Values estimated by a neural network for materials that may not exist (not first-principles results):

Q: What does ML-r2SCAN+rVV10 with HSE06 band edges give for the F_Te defect in tetragonal B₄TeSe₄O in I4₁md, No. 109 (at the allowed chemical potentials that minimize its formation energy) (remark: further charges may be stable)?
A: The ΔHf (EF = E_VBM + Eg/2) is 2.5 eV.

Q: What does ML-r2SCAN give for monoclinic Cr₁₀C₉(113̄) surface in C2/m, No. 12?
A: The WF is 4.5 eV.

Q: What does ML-r2SCAN+rVV10 give for BaCa3Se4 in Cmmm?
A: The hole effective mass mp* is 0.8 m₀.

Task: estimate the ML-r2SCANh result for monoclinic Sc₄Ga₇CuH₈O₂₂ in P2₁/c, No. 14.
Answer: estimated bandgap energy 2.7 eV